The (104) surface of MgGaAg₂ (Amm2, orthorhombic) was studied in ML-r2SCAN, where its γ_surf equals 0.80 J/m^2. V3B2 on Ga2AsP(001) was studied in ML-r2SCAN, where its interface energy E_int equals 1.26 J/m^2.